Output of a DFT surrogate for real and hypothetical materials (not simulated directly):

Calculations on I4/mmm Ba₄Sb₂O(101)/Fm3̄m SnTe(111) with ML-r2SCAN+rVV10 with HSE06 band edges yield a valence band discontinuity ΔEv (positive if higher in Ba₄Sb₂O) of -0.32 eV.